# Values estimated by a neural network for real and hypothetical materials (not first-principles results)

When the a-SiO2/a-HfO2 heterostructure with a ternary oxide interlayer of 50 cation% Eu and 50 cation% Sn is calculated with ML-DFT-r2SCAN (remark: a learned potential made the glass; this method failed a lab check; the HfO2 is largely crystalline), the ΔVt is -0.243 V. When Nb3Ga deposited on GaN(10-10) is calculated with ML-DFT-r2SCAN, the interfacial energy is 1.11 J/m2. When Rh4Si5 [C2/m, no. 12] is calculated with ML-DFT-r2SCAN, the shear modulus is 90 GPa. When amorphous Ge37In21Se42 is calculated with ML-r2SCAN with HSE06's shift (remark: a learned potential made the glass; this method failed a lab check), the predicted Tauc optical gap is 0.47 eV. We ran ML-DFT-HSE06 on NaCoO2 (sodium cobalt oxide) [R-3m, no. 166] and found that its high-frequency dielectric constant is 4.52. When a neutral Al vacancy in ScAuAl [P-62m] (Al-rich) is calculated with ML-DFT-r2SCAN, the formation energy is 2.07 eV. We ran ML-r2SCAN+rVV10 with HSE06 band edges on P4/mmm Ca3BN3(110) on Pnma SrCO3(001), fit 2 and found that its VBO (Ca3BN3 relative to SrCO3) is 4.28 eV. When Ba2Ca2Sb3 [C2/m, no. 12] is calculated with ML-r2SCAN and r2SCAN+rVV10, the high-frequency dielectric constant is 8.2. When LiCd2Al2PTe4 [P-3m1, no. 164] is calculated with ML-evGW0, the predicted bandgap energy is 2.02 eV. When glassy Hf29Sb26Te45 is calculated with ML-r2SCAN+rVV10 (remark: a learned potential made the glass), the formation energy E_f is -0.43 eV per atom. When Pd12ZnBi3 [P4/mmm, no. 123] is calculated with ML-DFT-r2SCAN, the shear modulus is 46.5 GPa. When Ga2MoO6 [P321, no. 150] is calculated with ML-DFT-r2SCAN, the bulk modulus B is 193 GPa. We ran ML-DFT-r2SCAN on the Nb4PtRe2 (1 1 1) surface [Cmmm, no. 65] and found that its γ_surf is 2.74 J/m2. We ran ML-DFT-r2SCAN on CaS2 (calcium disulfide) [Pa-3, no. 205] and found that its shear modulus is 15.8 GPa. When V_Cu migration in TlCu7S4 [P4/n, no. 85] (ion charge: 2, path: the easiest) is calculated with ML-HSE06 on a learned potential's paths, the migration barrier is 0.34 eV. We ran ML-r2SCAN+rVV10 on Fr6VCo2O7 [P42nm, no. 102] and found that its effective mass of electrons is 3.5 m0.